Estimates, from a fitted model

For each compound: ML-estimated average volume per atom [Å³]; ML-estimated Debye temperature Θ_D [K]
Dy2.25Y0.75Ni 26.1 178
K2PtS4I2N4 24.5 165
CsFNiO4S 15.48 311
Imma NaAsH2OF6 12.00 272
Cs2GaPb 42.3 110
CsTa0.35Nb0.65O3 (Pm-3m, cubic) 16.12 334
AgMn3O4 11.60 377
Tb2Fe2AuO 16.71 276